Estimated by a model fitted to DFT

| Formula | Method | Work of separation W_sep [J/m2] |
|---|---|---|
| rhombohedral NaN3(11-20)/cubic PbS(100) | surrogate r2SCAN+rVV10 | 0.29 |